Rough figures, taken from calculations and perturbed at random

According to approximate HSE06, the C_Si-V_Si complex in quartz (SiO2) (space group P3221) (remark: the host may rearrange around C_Si–v_Si(-1); C_Si–v_Si can rearrange into a lower defect) has a binding energy (attraction positive) for C_Si(0) + v_Si(-1) → C_Si–v_Si(-1) of 1.37 eV.
According to approximate HSE06, the 1NN complex of O on the N sublattice with a single Be atom replacing B in BN (space group F-43m) (remark: at or just beyond a band edge in HSE06) has a 0/-2 level relative to the VBM of 5.98 eV.
At the approximate HSE06 level, the first-neighbour pair formed by the Ta_Hf substitutional defect and substitutional Sc on the Hf site in HfO2 (space group Pca21) (remark: some electrons of Sc_Hf–Ta_Hf(-5) may be the host's own; Sc_Hf–Ta_Hf(-5) may not be converged; some electrons of Sc_Hf–Ta_Hf(-6) may be the host's own; Sc_Hf–Ta_Hf(-6) may not be converged) shows a thermodynamic -5/-6 level above the valence band of 5.78 eV.
At the approximate r2SCAN level, Y_Ga bound to a nearest-neighbour Ga vacancy [-3] in GaAs (zinc-blende) shows an energy barrier for diffusion (excluding formation) (in all three dimensions) of 2.6 eV.
According to approximate HSE06, the Mg_C-V_C pair in C (space group Fd-3m) (remark: Mg_C–v_C(-4) may not be converged) has a charge-conserving binding energy for Mg_C(-2) + v_C(-2) → Mg_C–v_C(-4) of 6.11 eV.
At the approximate HSE06 level, a F interstitial paired with interstitial O in 4H-SiC shows a +1/-1 level relative to the VBM of 0.48 eV.
At the approximate HSE06 level, a complex of a Be atom occupying a Ga site and Te on the Sb site in zinc-blende GaSb shows a neutral complex dissociation energy of 0.66 eV.
At the approximate HSE06 level, C on Al's site next to N on O's site in α-Al2O3 (remark: C_Al–N_O(+4) has rearranged away from the named sites) shows a transition level above valence band (+4/0) of 2.3 eV.
At the approximate HSE06 level, nitrogen replacing an oxygen atom next to interstitial fluorine in m-ZrO2 (remark: N_O–F_i(0) can rearrange into a lower defect; N_O–F_i can rearrange into a lower defect; F_i can rearrange into a lower defect) shows a fixed-charge binding energy (q = 0) of 1.37 eV.
At the approximate HSE06 level, a complex of Zr at a site normally held by In and an interstitial O atom at nearest-neighbour separation in bixbyite In2O3 shows a binding energy for all-neutral constituents of 0.66 eV.
According to approximate HSE06, interstitial Ga in wurtzite GaN has a thermodynamic +3/+2 level above the valence band of 1.41 eV.
At the approximate HSE06 level, La on Zr's site next to Y on Zr's site in HfZrO4 (space group Pc) (an ordered alloy) (remark: the host may rearrange around La_Zr–Y_Zr(+2); the host may rearrange around La_Zr–Y_Zr(+1)) shows a (+2/+1) level measured from the valence band maximum of 0.31 eV.